SrMnGeO₅ [Pnnm, no. 58]
functional: ML-r²SCAN+U+rVV10
predicted energy gap: 1.9 eV

MgZn₂CrN₄ [Pmn2₁, no. 31]
functional: ML-r²SCAN
predicted energy gap: 1.5 eV

MnRuAs4 [P2/m]
functional: ML-r²SCAN
predicted energy gap: 0.0 eV

C19H15FeNO3 [P-1]
functional: ML-r²SCAN+rVV10
predicted energy gap: 2.4 eV

Pb₄MgSeS₄ [C2/m, no. 12]
functional: ML-r²SCAN+rVV10
predicted energy gap: 1.0 eV

BaRuI6 [P-1]
functional: ML-r²SCAN
predicted energy gap: 0.3 eV

Ba₇Al₃Cu₂Os₃O₂₁ [I4̄, no. 82]
functional: ML-r²SCAN
predicted energy gap: 0.5 eV

Cu₄Mo₃WO₁₆ [P4₂/mmc, no. 131]
functional: ML-TASK
predicted energy gap: 1.2 eV